trigonal Cd$_3$Te$_2$S (P3m1, trigonal), Co-on-Cd substitution by an ML model of the study of a defect (r2SCAN+rVV10, against HSE06's band edges) (remark: further charges may be stable) → defect's formation energy in mid-gap, under the growth that favours it 0.46 eV
orthorhombic Ca$_3$V$_2$O$_8$ (Cmce, orthorhombic), Ni-on-vanadium substitution by an ML model of the study of a defect (r2SCAN, against HSE06's band edges) (remark: further charges may be stable) → defect's formation energy in mid-gap, under the growth that favours it 2.93 eV
tetragonal ordered Zr$_{0.0625}$Ti$_{0.9375}$O$_2$ (P-4m2, tetragonal) by ML-DFT-r2SCAN → mean electron mass 1.73 electron masses
Li3TcCl8 (C222) by ML-DFT-HSE06 → predicted band gap 1.04 eV
1L-SnS/Rh (110) interface by ML-r2SCAN+rVV10 → unrelaxed work of separation 3.75 J/m²
monoclinic Mg$_2$VO$_3$(AsO$_4$) (Cm, monoclinic) by ML-DFT-r2SCAN (remark: without LO-TO splitting) → top optical phonon 971 cm⁻¹
amorphous Si59Cu41 oxide by ML-r2SCAN+rVV10 (remark: a learned potential made the glass) → density 3.11 g/cm³
PtTe3 (C2/m), (10-1) surface by ML-r2SCAN+rVV10 → work function 4.75 eV
CaSnO$_3$/KTa$_x$Nb$_{1-x}$O$_3$ (x = 0.75) heterojunction grown on NaSbO$_3$(001) by an ML model of a dielectric-dependent hybrid+SOC (remark: this method failed a lab check) → hole barrier from the first layer into the second -0.53 eV
monoclinic Hf$_2$Th$_2$Ni$_2$In$_5$ (P2/m, monoclinic) by ML-DFT-r2SCAN → predicted band gap 0.00 eV
Na3ScIr2Te6 (C2/m), Ir and Na on each other's sites, charge: 0 by ML-r2SCAN+rVV10 → energy to exchange two nearby atoms 2.10 eV
K4LiCe3Se8 (R-3m) by ML-r2SCAN+rVV10 → bulk modulus 34.0 GPa